Estimates for ideal, clean interfaces

ML-r2SCAN+rVV10 run on tetragonal ScVO4(101)/cubic CaF2(110) interface finished: work of separation = 1.1 J/m²
ML-r2SCAN+rVV10 run on P-62m Pt2Ge(10-10) on Pm-3m Ni3Si(110) finished: work of separation = 3.9 J/m²
ML-r2SCAN+rVV10 run on P3121 Te(10-10) on Fm-3m Xe(110) finished: work of separation = 0.2 J/m²
ML-r2SCAN+rVV10 run on Pm-3m ScPd3(100) on Pm-3m Ni3Si(100) finished: work of separation = 4.2 J/m²
ML-r2SCAN+rVV10 run on MoB(112)/Zn(0001) interface (remark: this method has passed no lab check, and failed one on pairs that react) finished: work of separation = 2.4 J/m²
ML-r2SCAN+rVV10 run on hexagonal Os(0001)/rhombohedral ScBO3(10-14) interface (remark: this method failed a lab check: work of separation) finished: work of separation = 1.1 J/m²
ML-r2SCAN+rVV10 run on hexagonal Pd2Si(0001)/tetragonal MoSi2(001) interface finished: work of separation = 3.3 J/m²
ML-r2SCAN+rVV10 run on rhombohedral B6As(10-11)/monoclinic HgCdO2(11-1) interface finished: work of separation = 2.3 J/m²
ML-r2SCAN+rVV10 run on cubic SrMg(110)/tetragonal CuGaS2(101) interface (remark: this method failed a lab check: work of separation) finished: work of separation = 1.8 J/m²
ML-r2SCAN+rVV10 run on hexagonal Re(0001)/rhombohedral As(0001) interface finished: work of separation = 2 J/m²
ML-r2SCAN+rVV10 run on cubic TbAs(100)/tetragonal CdSnAs2(100) interface (remark: this method failed a lab check: work of separation) finished: work of separation = 0.5 J/m²
ML-r2SCAN+rVV10 run on P4/nmm SrHCl(001) on P4/nmm BiOF(001) finished: work of separation = 0.4 J/m²
ML-r2SCAN+rVV10 run on cubic Fe(110)/orthorhombic PtGe(101) interface finished: work of separation = 3.5 J/m²
ML-r2SCAN+rVV10 run on Pm-3m Fe4N(110) on P-3m1 Co2AlSi2(11-20) finished: work of separation = 3.5 J/m²
ML-r2SCAN+rVV10 run on F-43m LiZnP(110) on Fm-3m NaBr(100) finished: work of separation = 0.3 J/m²
ML-r2SCAN+rVV10 run on Pmmn CuTe(001) on I4/mmm NbGa3(101) finished: work of separation = 0.9 J/m²
ML-r2SCAN+rVV10 run on P63/mmc Zr(10-11) on R-3m Ba3As2O8(01-12) (remark: this method failed a lab check: work of separation) finished: work of separation = 1.5 J/m²
ML-r2SCAN+rVV10 run on PdCoO2(01−12)/Sr(001) interface (remark: this method has passed no lab check, and failed one on pairs that react) finished: work of separation = 2.1 J/m²
ML-r2SCAN+rVV10 run on cubic PtAl(100)/cubic Au(111) interface finished: work of separation = 2.5 J/m²
ML-r2SCAN+rVV10 run on hexagonal TaB2(10-12)/cubic HoHg(110) interface finished: work of separation = 3.2 J/m²
ML-r2SCAN+rVV10 run on orthorhombic Pd3S(111)/rhombohedral PtCoO2(01-12) interface finished: work of separation = 2 J/m²
ML-r2SCAN+rVV10 run on I4/mmm VNi3(001) on Fd-3m LaNi2(110) finished: work of separation = 3.8 J/m²
ML-r2SCAN+rVV10 run on cubic Rh(100)/hexagonal Hf5Ge3(0001) interface finished: work of separation = 5.4 J/m²
ML-r2SCAN+rVV10 run on R3m GeTe(11-20) on I4/mmm Li2CN2(101) finished: work of separation = 0.3 J/m²
ML-r2SCAN+rVV10 run on rhombohedral KSmS2(0001)/orthorhombic CrSBr(001) interface finished: work of separation = 0.2 J/m²
ML-r2SCAN+rVV10 run on P63/mmc TiSe(10-10) on Fm-3m Ac(111) finished: work of separation = 1.6 J/m²
ML-r2SCAN+rVV10 run on orthorhombic CaSnO3(001)/cubic ErNiSb(110) interface finished: work of separation = 2 J/m²
ML-r2SCAN+rVV10 run on P4/mcc NbTe4(110) on Pnma Ca2Si(100) (remark: this method failed a lab check: work of separation) finished: work of separation = 1.5 J/m²
ML-r2SCAN+rVV10 run on bixbyite-type In2O3(110)/Zn(0001) interface (remark: this method failed a lab check: a work of adhesion's change between two substrates) finished: work of separation = 1.2 J/m²
ML-r2SCAN+rVV10 run on cubic Cu(100)/orthorhombic SrSnO3(010) interface (remark: this method failed a lab check: work of separation) finished: work of separation = 1.8 J/m²
ML-r2SCAN+rVV10 run on Cd(0001) on YB-ended YB2(11−21) (aluminium diboride structure) (remark: this method has passed no lab check, and failed one on pairs that react) finished: work of separation = 1.5 J/m²
ML-r2SCAN+rVV10 run on Pm-3m YPd3(110) on P6/mmm LaCu2(10-10) finished: work of separation = 3.4 J/m²